Estimates for ideal, clean interfaces

| compound | functional | remark | work per unit area to separate the interface into two free surfaces [J m-2] |
|---|---|---|---|
| P63/mcm Nb5N6(0001)/Pm-3m VIr3(111) | ML-estimated r²SCAN+rVV10 | - | 2.86 |
| P63/mmc Ti(0001)/Fd-3m YRh2(111) | ML-estimated r²SCAN+rVV10 | - | 3.79 |
| P-3m1 Sc2C(10-10) on C2/m TaSb2(20-1) | ML-estimated r²SCAN+rVV10 | - | 1.89 |
| I41md NbAs(001)/Pnnm Ti2Se(100) | ML-estimated r²SCAN+rVV10 | - | 3.81 |
| F-43m GaAs(110)/P4/nmm AgLaOS(001) | ML-estimated r²SCAN+rVV10 | - | 0.87 |
| Fm-3m Cu(100)/P42/nmc HfO2(100) | ML-estimated r²SCAN+rVV10 | this method failed a lab check: work of separation | 1.15 |
| P42/mnm GeO2(100)/R-3m LiRhO2(10-14) | ML-estimated r²SCAN+rVV10 | - | 1.19 |
| P63/mmc Ta2GaC(0001)/Cmcm Nb2B3(010) | ML-estimated r²SCAN+rVV10 | - | 4.68 |
| Pnma SrZrO3(010)/R-3m NaInSe2(10-14) | ML-estimated r²SCAN+rVV10 | - | 1.05 |
| P212121 ZnO2H2(001)/C2/c ZnSiO3(110) | ML-estimated r²SCAN+rVV10 | - | 1.24 |
| P42/mnm MgF2(101)/R-3 La4Ti3O12(0001) | ML-estimated r²SCAN+rVV10 | - | 0.91 |
| Fm-3m PtSn2(110)/I41/amd YSi2(103) | ML-estimated r²SCAN+rVV10 | - | 1.25 |
| Pm-3m Na3OCl(100) on P42/mnm SnO2(100) | ML-estimated r²SCAN+rVV10 | - | 1.18 |
| Fm-3m Pt(100) on Pm-3m SrHg(111) | ML-estimated r²SCAN+rVV10 | - | 3.12 |
| P-3m1 MgBe2N2(0001)/Pna21 CdP2(110) | ML-estimated r²SCAN+rVV10 | - | 0.55 |
| P6/mmm HfB2(10-11)/P63/mmc MnAs(10-10) | ML-estimated r²SCAN+rVV10 | - | 2.08 |